Estimates, from a fitted model

Columns: ML-estimated bulk modulus B [GPa]; ML-estimated formation energy [eV/atom]; ML-estimated Debye characteristic temperature [K]; ML-estimated linear expansion coefficient [10⁻⁶/K]
NaGaZn2: 47.4 -0.14 278 29.0
O18S5Sm2: 47.8 -2.1 345 17.0
Bi2O9Rh4: 149 -1.1 346 8.8
Tl1.68Cd0.32Mn2O7: 196 -1.5 374 8.1
Fe2W3O: 286 -0.34 338 8.9
P-6m2 C2CoCr: 253 0.00 673 7.9
BrPd: 32.1 -0.36 158 25.9
Sc2Fe9S: 134 -0.30 415 12.3
Cd2Nd: 55 -0.41 204 16.9
FN3Rb: 15.0 -0.70 206 45.1
KHg2Sn3: 32.9 -0.19 134 25.0
Ba12LaRu4: 16.6 -0.05 112 18.7
MoNb2Si3: 207 -0.61 524 8.1
Im-3m Cr0.9Ta0.1: 197 0.03 553 6.9
Dy2H2O7Y2: 124 -3.3 424 9.8
F (elemental fluorine): 4.01 -0.22 157 44.1
LiYb2: 17.7 -0.05 139 28.0
Fd-3m AlNi2: 173 -0.48 441 12.9
HfP (hafnium monophosphide): 157 -1.4 347 9.5
Ni2Mo3C0.9N0.1: 321 -0.14 496 8.1
Mg0.99Al1.998Cr0.002Zn0.01O4: 199 -3.4 873 6.7
In2O18Sn6Zn3: 178 -1.9 442 7.8
CuN4S10: 14.4 0.27 215 23.0
Zr0.05Cr0.95: 180 0.07 557 7.9